crystal, space group, theory, electronic density of states at the Fermi level N(EF) [per eV per atom]
Y3PGa2, C2/c, ML-r²SCAN+rVV10, 0.507
Ge6PTe3S2, C2/m, ML-r²SCAN+rVV10, 0.293
La3Mn3Ga12Ni2Rh4, Cmc21, ML-DFT-r2SCAN, 0.428
ScZrAuGa, F-43m, ML-DFT-r2SCAN, 0.652